{"compound": "amorphous Zr-Ge-Mg-O-N (cation ratio Zr:Ge:Mg = 47:36:17, N/(N+O) = 0.13)", "method": "ML-r2SCAN+rVV10", "remark": "a learned potential made the glass", "Young's modulus of elasticity [GPa]": 117}
{"compound": "amorphous Te0.39Pb0.3Bi0.18Al0.13Ox", "method": "ML-r2SCAN+rVV10", "remark": "a learned potential made the glass", "Young's modulus of elasticity [GPa]": 36.9}